Surrogate-model predictions

According to ML-estimated HSE06, In at a site normally held by Zr with the Sc-on-Zr substitution as its nearest neighbour in m-ZrO2 (remark: shallow levels aren't counted) has a ε(0/-2) − E_V of 1.17 eV.